1. Na2SiTe2Se in Cmc21, Na on Si's site, in the growth that favours it most: ML-r2SCAN+rVV10 with HSE06 band edges (remark: further charges may be stable) formation energy ΔE_f with the Fermi level at the center of the bandgap 1.6 eV
2. interface of InP with Cd₀.₃₇₅Mg₀.₆₂₅S₀.₈₇₅Se₀.₁₂₅, coherently strained to (001)-oriented InP: ML-HSE06 with spin–orbit coupling (remark: this method failed a lab check) valence band step from Cd₀.₃₇₅Mg₀.₆₂₅S₀.₈₇₅Se₀.₁₂₅ to InP 1.3 eV
3. β-AlGaO3/β-Al0.75Ga1.25O3 on β-Al1.5In0.25Ga0.25O3(001): an ML model of a dielectric-dependent hybrid with spin–orbit coupling (remark: this method failed a lab check) conduction band step from β-AlGaO₃ to β-Al₀.₇₅Ga₁.₂₅O₃ -0.3 eV
4. BaNi₈Se₁₆ (barium nickel selenide) in Fmmm: ML-HSE06 hybrid DFT estimated energy gap 0.0 eV
5. Cs₃Ga₂SnAsS₅ in P1̄: ML-r2SCAN+rVV10 bulk modulus 18 GPa
6. BaMg₄Sb₂ (barium magnesium antimonide) in P2₁/c: ML-r2SCAN+rVV10 plasma frequency 1.5 eV
7. amorphous As₀.₄₅Te₀.₀₂Se₀.₅₃: ML-r2SCAN+rVV10 (remark: a learned potential made the glass) elastic modulus (E) 16 GPa
8. amorphous La52Hf27Ta21 oxide: ML-r2SCAN+rVV10 (remark: a learned potential made the glass) material density 7.5 g cm⁻³
9. Ir(001) coating on Mg-terminated cubic perovskite-structured KMgF₃(001): ML-r2SCAN+rVV10 (remark: this method failed a lab check) interfacial work of separation 0.6 J m⁻²
10. crystalline AuTc on a-HfO₂, with 7 interfacial O atoms per nm²: ML-r2SCAN meta-GGA (remark: a learned potential made the glass; this method failed a lab check) effective workfunction Φ_eff 5.5 eV
11. Mn₂Nb₃AlO₁₃ (manganese niobium aluminum oxide) in P6̄c2: ML-r2SCAN meta-GGA hole mass 6 m₀
12. NiCr5S8 in P-1: ML-r2SCAN+rVV10 (remark: without LO-TO splitting) maximum zone-center phonon frequency (no LO-TO splitting) 370 cm^-1